| compound | functional | remark | Young's modulus [GPa] |
|---|---|---|---|
| amorphous Si63Ir37 oxynitride with 50% N | ML-r²SCAN+rVV10 | a learned potential made the glass | 144 |
| amorphous Al50Ge15Se35 | ML-r²SCAN+rVV10 | a learned potential made the glass | 62 |